These calculated values have been blurred a little, so none is exact.

Within approximate hybrid DFT (HSE06), the energy for Ge-site substitution in the Si0.5Ge0.5 interior with respect to the main interfacial site for antimony replacing germanium or silicon at the interface of Si0.5Ge0.5 grown on (001)-oriented germanium (1.55×10¹⁴/cm²) (remark: the alloy is an ordered stand-in) comes to -0.06 eV.
In this work, the energy of the substitutional solute in the first atomic layer on the Ge side, relative to the primary interface site for GaAs on Ge(110) with Mg incorporated on Ge sites at the interface (1.46×10¹⁴/cm²) at the approximate DFT (r2SCAN) level is 0.0 eV.
Approximate DFT (r2SCAN) predicts the energy of the substitutional solute in the first atomic layer on the Ge side, relative to the primary interface site for Se in place of Ge or Si at the interface of Ge on Si(110) (1.59×10¹⁴ per cm²) to be about 0.1 eV.
Based on approximate hybrid DFT (HSE06), the dopant energy on the Si lattice site in the second Si0.75Ge0.25 atomic layer from the interface, relative to the primary interface site for the Si/Si0.75Ge0.25(001) heterostructure with N replacing an interfacial Ge or Si atom (1.66×10¹⁴/cm²) (remark: another sort of site lies lower; the alloy is an ordered stand-in; a nearly equal site gives another shift) is estimated at about 0.01 eV.
Our approximate DFT (r2SCAN) estimate of the energy on the Ga site in the fifth atomic layer of GaN relative to the main interface site for a substitutional Mg impurity (Al or Ga site) at the Al0.25Ga0.75N/GaN(0001) interface (2.85×10¹⁴/cm²) is about 0.0 eV.
Result for the Ge/Si(001) heterostructure with an interfacial Ge or Si atom replaced by Te (1.69×10¹⁴/cm²), approximate DFT (r2SCAN) level, relative energy (Si site in the 3rd Si atomic layer vs. main interface site): about 0.0 eV.
This section concerns Si0.75Ge0.25 on (110) Si with Ga substitution for either Ge or Si at the interface (1.19×10¹⁴/cm²) (remark: the alloy is an ordered stand-in), whose energy for Si-site substitution in the Si0.75Ge0.25 interior with respect to the main interfacial site in approximate hybrid DFT (HSE06) is about 0.03 eV.
The approximate DFT (r2SCAN) prediction for the relative energy (Ge site in the 3rd Ge atomic layer vs. main interface site) of GaAs on Ge(001) with B incorporated on Ge sites at the interface (1.55×10¹⁴/cm²) is 0.07 eV.
The approximate hybrid DFT (HSE06) number for the relative energy when substituting for Si in the bulk-like region of Si (main interface site = 0) of Si0.75Ge0.25 on (001) Si with S substitution for either Ge or Si at the interface (1.69×10¹⁴/cm²) (remark: the alloy is an ordered stand-in) is 0.06 eV.
The approximate DFT (r2SCAN) functional places the energy for Ga-site substitution in the GaN interior with respect to the main interfacial site for a substitutional In impurity (Al or Ga site) at the AlN/GaN(0001) interface (2.85×10¹⁴/cm²) at 0.15 eV.
The short answer is that the approximate hybrid DFT (HSE06) energy for Ga-site substitution in the GaAs interior with respect to the main interfacial site for Ge in place of Al or Ga at the interface of Al0.5Ga0.5As on GaAs(001) (1.56×10¹⁴ per cm²) is about 0.0 eV.
For N in place of Ge at the interface of GaAs on Ge(001) (1.55×10¹⁴ per cm²), the approximate hybrid DFT (HSE06) energy at the substitutional site in the second Ge atomic layer relative to the main interface site is 0.05 eV.
The energy for As-site substitution in the In0.5Ga0.5As interior with respect to the main interfacial site obtained with approximate DFT (r2SCAN) for the In0.5Al0.5As/In0.5Ga0.5As(001) heterojunction with an interfacial Sb_As defect (1.44×10¹⁴/cm²) is about -0.01 eV.
Approximate hybrid DFT (HSE06) | the In0.5Al0.5As/In0.5Ga0.5As(001) heterojunction with an interfacial F interstitial (1.44×10¹⁴/cm²) | energy of the interstitial configuration in the interior of the In0.5Ga0.5As layer, measured from the primary interface site | about 0.7 eV
As for Sb in place of N at the interface of Al0.25Ga0.75N on GaN(0001) (2.85×10¹⁴ per cm²), the energy for N-site substitution in the Al0.25Ga0.75N interior with respect to the main interfacial site with approximate DFT (r2SCAN) comes out at about 0.44 eV.
